Rough figures, taken from calculations and perturbed at random.

[approximate PBE0] The (-1/0) defect level above the top of the valence band for N_O in ZrSiO4 (No. 141) is about 2.8 eV.
Here the conduction-band edge of Gd2O3 above that of Si for a film of bixbyite Gd2O3 (110) on cubic Si (110) (remark: 4f levels left out) is given by approximate r2SCAN+rVV10 with HSE06 band edges as about 0.98 eV.
The approximate HSE06 functional places the pair binding energy (neutral defects, energy cost of separating the pair) for a Mg_Al-Si_Al pair in 2H-AlN at 5.54 eV.
Density functional theory with approximate r2SCAN puts the energy barrier for three-dimensional migration for Ca migration by the interstitial mechanism in BAs (F-43m, zinc-blende, charge +2) at 2.1 eV.
In approximate r2SCAN, the pair binding energy ((Sn_In–V_In)^{-2} formed from Sn_In^{+1} + V_In^{-3}, energy cost of separating the pair) associated with a Sn_In-V_In pair in InGaZnO4 (No. 10, an ordered alloy) is 1.15 eV.
Property: valence-band edge of In0.5Al0.5As0.625Sb0.375 above that of AlAs0.1875Sb0.8125; system: the In0.5Al0.5As0.625Sb0.375/AlAs0.1875Sb0.8125 heterojunction, (001) orientation, at the in-plane lattice constant of Al0.125Ga0.875Sb; approximate HSE06 with spin–orbit coupling value: about 0.06 eV.
We consider Ge_Al or Ge_In at the In0.5Al0.5As/InP(001) interface (1.43×10¹⁴ per cm²), for which the approximate HSE06 partitioning energy (bulk In0.5Al0.5As minus bulk InP) is about -0.2 eV.
Applied to an In_Sn-In_Sn pair in tetragonal SnO, approximate HSE06 gives the (-1/0) defect level below the bottom of the conduction band as about 0.03 eV.
In the case of P21/m ZrSe3(001) on P213 RuSi(110), the valence-band edge of ZrSe3 above that of RuSi from approximate r2SCAN+rVV10 with HSE06 band edges is about -0.1 eV.
In this work, the metastable (+1/+2) defect level above the top of the valence band for a V_O-H_i pair in α-Al2O3 (No. 167) (remark: the atom fills the vacancy) at the approximate HSE06 level is about 0.6 eV.
In this work, the ideal work of separation for a film of hexagonal CaAgP (10-10) on monoclinic CaTiSiO5 (100) at the approximate r2SCAN+rVV10 level is about 1.10 J/m².
